1. Cs2AgBiF6 (Fm-3m): ML-r²SCAN hole effective mass 0.92 m_0
2. tetragonal Cs<sub>2</sub>CaF<sub>5</sub> (P4/mmm): ML-r²SCAN hole effective mass 5.2 m_0
3. orthorhombic LaYSc<sub>2</sub>O<sub>6</sub> (Pnma): ML-r²SCAN hole effective mass 2.31 m_0
4. hexagonal Rb<sub>2</sub>K<sub>3</sub>AgSb<sub>2</sub> (P6<sub>3</sub>/mmc): ML-r2SCAN+rVV10 hole effective mass 2.86 m_0